{"compound": "Tb3Tl3B6Se20", "space_group": "P2_1/c, no. 14", "system": "Pb replacing Tl, in the growth that favours it most", "method": "ML-r2SCAN+rVV10 with HSE06 band edges", "remark": "further charges may be stable", "formation energy with the Fermi level at midgap [eV]": 0.7}
{"compound": "Ba2YIrO6", "space_group": "Fm-3m", "method": "ML-DFT-PBEsol", "room-temperature resistivity [μΩ·cm]": 66}
{"compound": "Sc4MgAg3", "space_group": "Pmmm, no. 47", "method": "ML-DFT-r2SCAN", "room-temperature resistivity [μΩ·cm]": 35}
{"compound": "amorphous Ni44Ta42Si14", "method": "ML-DFT-r2SCAN", "remark": "a learned potential made the glass", "formation energy [eV per atom]": -0.2}